According to ML-r2SCAN, amorphous Te63Ti37 oxide (remark: a learned potential made the glass) has a low-frequency dielectric constant of 24.2.
According to ML-r2SCAN, amorphous Zr37W24Si22Al17 oxide (remark: a learned potential made the glass) has a low-frequency dielectric constant of 10.9.
According to ML-r2SCAN, amorphous silicon barium phosphorus germanium oxide (Ba/(Si+Ba+P+Ge) = 0.18, P/(Si+Ba+P+Ge) = 0.17, Ge/(Si+Ba+P+Ge) = 0.07) (remark: a learned potential made the glass) has a low-frequency dielectric constant of 6.12.
At the ML-r2SCAN level, amorphous P-Se-Sc (36 at.% Se and 21 at.% Sc, balance P) (remark: a learned potential made the glass) shows a low-frequency dielectric constant of 15.7.
According to ML-r2SCAN, amorphous In20S47Te33 (remark: a learned potential made the glass) has a low-frequency dielectric constant of 23.4.
At the ML-r2SCAN level, amorphous S-Si-Al (22 at.% Si and 6 at.% Al, balance S) (remark: a learned potential made the glass) shows a low-frequency dielectric constant of 4.97.
At the ML-r2SCAN level, amorphous Mo46Bi33Ti11La10 oxide (remark: a learned potential made the glass) shows a low-frequency dielectric constant of 20.6.
At the ML-r2SCAN level, amorphous Si59Al41 oxide (remark: a learned potential made the glass) shows a low-frequency dielectric constant of 5.13.
According to ML-r2SCAN, amorphous Te-Sn (12 at.% Sn, balance Te) (remark: a learned potential made the glass) has a low-frequency dielectric constant of 41.8.
According to ML-r2SCAN, amorphous AlZrON (40.4 at.% Al, 4 at.% Zr, 29.5 at.% O and 26.1 at.% N) (remark: a learned potential made the glass) has a low-frequency dielectric constant of 10.9.
According to ML-r2SCAN, amorphous hafnium silicon aluminum zirconium oxide (Si/(Hf+Si+Al+Zr) = 0.25, Al/(Hf+Si+Al+Zr) = 0.25, Zr/(Hf+Si+Al+Zr) = 0.19) (remark: a learned potential made the glass) has a low-frequency dielectric constant of 12.3.
According to ML-r2SCAN, amorphous SiAlYZrON (16.7 at.% Si, 15.1 at.% Al, 6 at.% Y, 2 at.% Zr, 42.1 at.% O and 18 at.% N) (remark: a learned potential made the glass) has a low-frequency dielectric constant of 10.0.
At the ML-r2SCAN level, amorphous zinc hafnium tungsten oxide (Hf/(Zn+Hf+W) = 0.22, W/(Zn+Hf+W) = 0.15) (remark: a learned potential made the glass) shows a low-frequency dielectric constant of 15.5.
According to ML-r2SCAN, amorphous Ta59P21Lu10Hf10 oxide (remark: a learned potential made the glass) has a low-frequency dielectric constant of 13.4.
According to ML-r2SCAN, amorphous SiAlON (22.6 at.% Si, 18.5 at.% Al, 31.3 at.% O and 27.7 at.% N) (remark: a learned potential made the glass) has a low-frequency dielectric constant of 8.0.
At the ML-r2SCAN level, amorphous Si-Ge-S-Te (21 at.% Ge, 18 at.% S and 14 at.% Te, balance Si) (remark: a learned potential made the glass) shows a low-frequency dielectric constant of 14.2.